Surrogate-model predictions

{"formula": "Fm-3m LaTe(100) on Fm-3m CaS(100)", "xc": "ML-r²SCAN+rVV10", "remark": "this method failed a lab check: work of separation", "work per unit area to separate the interface into two free surfaces [J/m^2]": 0.45}
{"formula": "RbF(100)/Rb3AuO(110)", "xc": "ML-r²SCAN+rVV10", "work per unit area to separate the interface into two free surfaces [J/m^2]": 0.19}
{"formula": "Rb2HgO2(001)/FeSe2(101)", "xc": "ML-r²SCAN+rVV10", "work per unit area to separate the interface into two free surfaces [J/m^2]": 0.26}
{"formula": "P6/mmm HfB2(0001) on Fm-3m HfN(100)", "xc": "ML-r²SCAN+rVV10", "work per unit area to separate the interface into two free surfaces [J/m^2]": 3.7}
{"formula": "PbTe(100)/CaO2(001)", "xc": "ML-r²SCAN+rVV10", "work per unit area to separate the interface into two free surfaces [J/m^2]": 0.41}
{"formula": "Tl(0001) on CeO2(110) (fluorite structure)", "xc": "ML-r²SCAN+rVV10", "remark": "this method failed a lab check: a work of adhesion's change between two substrates", "reversible work per unit area to separate the interface into two free surfaces [J/m^2]": 0.87}
{"formula": "MgPd(110)/β-W(110)", "xc": "ML-r²SCAN+rVV10", "work per unit area to separate the interface into two free surfaces [J/m^2]": 3.44}
{"formula": "YPt3(100)/Te2SO7(010)", "xc": "ML-r²SCAN+rVV10", "remark": "this method failed a lab check: work of separation", "work per unit area to separate the interface into two free surfaces [J/m^2]": 0.77}
{"formula": "CaTiO3(001)/PbTe(110)", "xc": "ML-r²SCAN+rVV10", "work per unit area to separate the interface into two free surfaces [J/m^2]": 0.49}
{"formula": "Bi4Se3(0001)/hexagonal CdSe(11-20)", "xc": "ML-r²SCAN+rVV10", "remark": "this method failed a lab check: work of separation", "work per unit area to separate the interface into two free surfaces [J/m^2]": 0.28}
{"formula": "Ni2Si(100)/PtSi(011)", "xc": "ML-r²SCAN+rVV10", "work per unit area to separate the interface into two free surfaces [J/m^2]": 3.13}
{"formula": "interface between Sc(0001) and YB-terminated aluminium diboride-type YB2(11−21)", "xc": "ML-r²SCAN+rVV10", "remark": "this method has passed no lab check, and failed one on pairs that react", "reversible work per unit area to separate the interface into two free surfaces [J/m^2]": 3.18}